crystal	theory	remark	work of separation [J/m²]
Ca(001) on BaO(001) (rock salt structure)	ML-r2SCAN+rVV10	this method failed a lab check	0.68
Rh(111) coating on matlockite-type BiOCl(001)	ML-r2SCAN+rVV10	this method failed a lab check	0.59
Ni(111) on RhSi(110) (FeSi structure)	ML-r2SCAN+rVV10	this method failed a lab check	3.71
Pd(001) on Li2O(110) (antifluorite structure)	ML-r2SCAN+rVV10	this method failed a lab check	1.34
Pb(001) on CaF2(111) (fluorite structure)	ML-r2SCAN+rVV10	this method failed a lab check	0.24
Ti(0001) coating on sinoite-type Si2N2O(010)	ML-r2SCAN+rVV10	this method failed a lab check	3.64
Ga(010) coating on Ta-terminated CuAl2-type Ta2B(001)	ML-r2SCAN+rVV10	this method failed a lab check	3.56
Al(001) coating on C40-type NbSi2(11−21)	ML-r2SCAN+rVV10	this method failed a lab check	2.56
Os(0001) coating on C-terminated tungsten carbide-type WC(0001)	ML-r2SCAN+rVV10	this method failed a lab check	6.38
Pb(111) coating on δ-MoN-type MoN(10−11)	ML-r2SCAN+rVV10	this method failed a lab check	1.71
CoAl(110) coating on orthorhombic perovskite-type LaInO3(001)	ML-r2SCAN+rVV10	this method failed a lab check	2.07
Sn(100) on In2O3(0001) (corundum structure)	ML-r2SCAN+rVV10	this method failed a lab check	1.02
Rh(001) on Ta2C(01−11) (anti-CdI2 structure)	ML-r2SCAN+rVV10	this method failed a lab check	5.19
Au(001) on AlN(11−20) (wurtzite structure)	ML-r2SCAN+rVV10	this method failed a lab check	1.54
Zn(0001) coating on B-terminated aluminium diboride-type TaB2(0001)	ML-r2SCAN+rVV10	this method failed a lab check	1.53
Bi(0001) coating on Hf-terminated aluminium diboride-type HfB2(0001)	ML-r2SCAN+rVV10	this method failed a lab check	1.73
Ce(111) coating on thortveitite-type Sc2Si2O7(110)	ML-r2SCAN+rVV10	this method failed a lab check	1.38
Cd(0001) coating on fluorite-type SrF2(110)	ML-r2SCAN+rVV10	this method failed a lab check	0.40
Al(001) coating on CuAl2-type Ta2Si(101)	ML-r2SCAN+rVV10	this method failed a lab check	3.38
La(001) coating on Zr-terminated aluminium diboride-type ZrB2(0001)	ML-r2SCAN+rVV10	this method failed a lab check	2.49
AgMg(110) coating on FeB-type TiB(210)	ML-r2SCAN+rVV10	this method failed a lab check	2.46
Pd(111) on O-ended PdCoO2(0001) (delafossite structure)	ML-r2SCAN+rVV10	this method failed a lab check	2.71
In(101) coating on rock salt-type LiCl(110)	ML-r2SCAN+rVV10	this method failed a lab check	0.30
Pt3Sn(111) coating on Al-terminated 211 MAX-type Ti2AlN(0001)	ML-r2SCAN+rVV10	this method failed a lab check	3.72
In(101) on IrO2(100) (rutile structure)	ML-r2SCAN+rVV10	this method failed a lab check	2.54
Ta(110) coating on orthorhombic perovskite-type LaGaO3(120)	ML-r2SCAN+rVV10	this method failed a lab check	2.55
Pt3Sn(111) coating on rhombohedral MoB2-type MoB2(10−14)	ML-r2SCAN+rVV10	this method failed a lab check	3.27
Ag(111) coating on scheelite-type BaWO4(001)	ML-r2SCAN+rVV10	this method failed a lab check	0.48
TiN(001) coating on ZrO2(100) (polar orthorhombic hafnia type)	ML-r2SCAN+rVV10	this method failed a lab check	1.64
TiN(001) coating on fluorite-type ThO2(110)	ML-r2SCAN+rVV10	this method failed a lab check	1.09
TiN(001) coating on rock salt-type SrO(110)	ML-r2SCAN+rVV10	this method failed a lab check	1.22
CoAl(110) coating on fluorite-type BaF2(111)	ML-r2SCAN+rVV10	this method failed a lab check	0.53